compound & symmetry & case & theory & remark & result \\
\hline
Fe6AlSn & P4/mmm & (112) surface & ML-r²SCAN & - & work function φ 4.6 eV \\
Li10Al10O19 & P2 & - & ML-HSE & - & predicted bandgap 2.8 eV \\
YSn$_3$ contact on 6H-SiC(000-1) & - & - & ML-r2SCAN with HSE06 band edges & this method failed a lab check & electron injection barrier 2.1 eV \\
C$_{12}$H$_{28}$N$_6$NiSe$_2$ & P-1, triclinic & - & ML-r2SCAN+rVV10 & - & bulk elastic modulus 12 GPa \\
barium lanthanum chromium oxide (BaLa$_2$Cr$_2$O$_7$) & I4/mmm, tetragonal & neutral La vacancy (VLa), La-rich & ML-r2SCAN+U & - & E$_{form}$ 9.4 eV \\
Sc$_4$PN$_2$ & Cmcm, orthorhombic & - & ML-r2SCAN+rVV10 & - & formation enthalpy -1.7 eV/atom \\
ordered In$_{0.5}$Al$_{0.5}$P & Cm, monoclinic & P-on-In antisite defect (PIn), in the growth that favours it most & ML-r2SCAN with HSE06 band edges & further charges may be stable & energy of defect formation with the Fermi level at the gap centre 1.9 eV \\
a-Al$_{2}$O$_{3}$-HfO$_{2}$-TiO$_{2}$ (molar ratio 37:54.8:8.2) & - & - & ML-r2SCAN+rVV10 & a learned potential made the glass & dens. 6.2 g/cm³ \\
InGeP & Imm2, orthorhombic & - & ML-r2SCAN+rVV10 & - & mean κ$_{lat}$ at 300 K with no phonon–isotope scattering (r2SCAN phonon BTE) 27 W m-1 K-1 \\
Ag2Al2Se3S & Cc & S vacancy & ML-HSE & further charges may be stable & acceptor ionization energy (-1/0) 2.2 eV \\
niobium iron osmium antimonide (Nb$_2$FeOsSb$_2$) & I-42d, tetragonal & - & ML-r²SCAN & - & electronic dielectric constant 22 \\
β-Ga$_2$O$_3$/β-(Al$_x$Ga$_{1-x}$)$_2$O$_3$ (x = 0.625), pseudomorphic on β-Al$_{1.5}$In$_{0.25}$Ga$_{0.25}$O$_3$(010) & - & - & an ML model of a dielectric-dependent hybrid + spin-orbit coupling & this method failed a lab check & valence band discontinuity ΔE$_v$ (positive if higher in β-Ga$_2$O$_3$) 0.1 eV \\